Ti0.6Sc0.4O1.8/MoSe2 monolayer | ML-r2SCAN with hybrid band edges (remark: a learned potential made the glass; this method failed a lab check) | conduction-edge offset (barrier for electrons) 0.68 eV
Ga2O4Zn [Fd-3m] | ML-HSE06, on the structure from r2SCAN | ε_∞ 3.64
O3Rb3Tc [C2/m] | ML-r2SCAN+U | electron band mass 7.0 m_0
Pd3Ti on SiO2 | ML-r2SCAN (remark: a learned potential made the glass; this method failed a lab check) | metal gate effective work function 4.35 eV
Mo5Si3 contact to InAs (100) | ML-r2SCAN with HSE06 band edges (remark: this method failed a lab check) | E_c − E_F at the interface -0.35 eV
In3S5Sc2 [C2/m] | ML-r2SCAN+rVV10, quasi-harmonic to first order | r²SCAN orientation-averaged coefficient of linear thermal expansion at room temperature 18.6 ppm/°C
Fm-3m RbF (100) with a Pm-3m YPt3 (100) overlayer, coincidence cell 2 | ML-r2SCAN+rVV10 with HSE06 band edges (remark: this method failed a lab check) | E_c − E_F at the interface 1.17 eV
Ba3TiO5 [P4/mmm] | ML-r2SCAN | heat of formation -3.17 eV/atom
La2RhRuTe6 [Cmcm] | ML-r2SCAN+rVV10 | heat of formation -1.00 eV/atom
CoPr3Te [P21/m] | ML-r2SCAN+rVV10 | heat of formation -0.67 eV/atom
Ga2Si2O7 [C2/c], (110) surface | ML-r2SCAN | IP 8.20 eV
Ba2FeNNi [P4/mmm] | ML-r2SCAN+rVV10 | modulus of rigidity 28.5 GPa
Rb4Te4Zr (101) surface [P42/nmc] | ML-r2SCAN+rVV10 | IP 4.17 eV
In0.125Al0.6875Ga0.1875N/In0.0625Al0.5Ga0.4375N heterostructure, strained to AlN (0001) | ML-HSE06+SOC (remark: this method failed a lab check) | hole barrier from In0.125Al0.6875Ga0.1875N into In0.0625Al0.5Ga0.4375N -0.07 eV
F14Rb7UV [I-4] | ML-r2SCAN+U | electron band mass 7.1 m_0
P2Pt (100) surface [Pa-3], from the bulk band edges | ML-r2SCAN+rVV10 | IP 5.83 eV
F5NaTe [Pnma], vacant fluorine site (VF) | ML-HSE06 (remark: further charges may be stable) | charge-state transition level (+1/0) referenced to the VBM 3.77 eV
ordered LaSb0.5P0.5 [R-3m] | ML-r2SCAN | predicted bandgap 0.00 eV
Bi5Ca8Te [I-4] | ML-r2SCAN+rVV10 (remark: without LO-TO splitting) | top zone-centre optical mode 203 cm-1
Co2HfNiZn [P4/mbm] | ML-r2SCAN | plasma energy 2.52 eV
P63/mcm Ti5Si3 (10-10) on R32 Ni3S2 (21-31) | ML-r2SCAN+rVV10 (remark: this method failed a lab check) | work of separation W_sep 3.67 J/m^2
Ga0.875In0.125As/Al0.0625Ga0.9375As0.625Sb0.375 heterostructure, strained to GaAs0.25P0.75 (110) | ML-HSE06+SOC (remark: this method failed a lab check) | hole barrier from In0.125Ga0.875As into Al0.0625Ga0.9375As0.625Sb0.375 -0.49 eV
Cs3NbO12P4S4Sb [P21/c] | ML-r2SCAN | electron band mass 19.8 m_0
Pd(001) on BeAl2O4(101) (olivine structure) | ML-r2SCAN+rVV10 (remark: this method failed a lab check) | work of separation W_sep 1.39 J/m^2